{"compound": "ML PtTe2 contacted by NiSi2(111)", "method": "ML-r²SCAN+rVV10 with HSE06 band edges", "remark": "this method failed a lab check", "electron barrier [eV]": 0.81}
{"compound": "ML ZrNCl contacted by Td-WTe2", "method": "ML-r²SCAN+rVV10 with HSE06 band edges", "remark": "this method failed a lab check", "electron barrier [eV]": 0.21}
{"compound": "monolayer ZrSe2 on Au(100)", "method": "ML-r²SCAN+rVV10 with HSE06 band edges", "remark": "this method failed a lab check", "electron barrier [eV]": 0.29}
{"compound": "ML BiOI contacted by NbN(100)", "method": "ML-r²SCAN+rVV10 with HSE06 band edges", "remark": "this method failed a lab check", "electron barrier [eV]": -0.77}
{"compound": "ML GaSe contacted by Mo(110)", "method": "ML-r²SCAN+rVV10 with HSE06 band edges", "remark": "this method failed a lab check", "electron barrier [eV]": 0.95}
{"compound": "monolayer arsenene on Mo(111)", "method": "ML-r²SCAN+rVV10 with HSE06 band edges", "remark": "this method failed a lab check", "electron barrier [eV]": 1.10}
{"compound": "ML WSe2 contacted by WSi2(110)", "method": "ML-r²SCAN+rVV10 with HSE06 band edges", "remark": "this method failed a lab check", "electron barrier [eV]": 0.63}
{"compound": "monolayer ZrNCl on Ir(111)", "method": "ML-r²SCAN+rVV10 with HSE06 band edges", "remark": "this method failed a lab check", "electron barrier [eV]": 0.53}